{"formula": "PdReN2", "sg": "P63/mmc", "xc": "ML-r2SCAN", "formation enthalpy [eV per atom]": -0.11}
{"formula": "Li₄Cl₅", "sg": "P-1, no. 2", "xc": "ML-r2SCAN+rVV10", "formation enthalpy [eV per atom]": -1.87}
{"formula": "Mg3Cd5SbN", "sg": "Cm", "xc": "ML-r2SCAN", "formation enthalpy [eV per atom]": -0.24}
{"formula": "K₂MgGeTe₄", "sg": "I-42m, no. 121", "xc": "ML-r2SCAN", "formation enthalpy [eV per atom]": -0.86}